NdNbO4(22-1) (C2/c)/CdSe(11-20) (P63mc) stack; ML-r2SCAN+rVV10 (remark: this method failed a lab check); work of interfacial separation 0.70 J/m2